Machine-learning estimates, not calculations

crystal  method  interface separation energy [J m⁻²]
Pnma SrZnO2(001) on R-3m Sr2NI(0001)  estimated r2SCAN+rVV10  0.31
R-3m As (0001)/Pnma Cr3C2 (001) interface  estimated r2SCAN+rVV10  2.16